| compound | symmetry | system | theory | remark | (+/0) defect level above the top of the valence band [eV] |
|---|---|---|---|---|---|
| KGdHfO4 | No. 113 | Ba_K center | ML-HSE06 | further charges may be stable | 5.13 |